Estimated by a model fitted to DFT

| compound | method | remark | result |
|---|---|---|---|
| tetragonal Cr5B3(101) on top of hexagonal GaN(11-20) | ML-r2SCAN+rVV10 | this method failed a lab check: work of separation | separation work 3.12 J/m^2 |
| Ir(111) on a C-terminated Ti3AlC(111) substrate | ML-r2SCAN+rVV10 | this method has passed no lab check, and failed one on pairs that react | ideal work of separation (W_sep) 5.13 J/m^2 |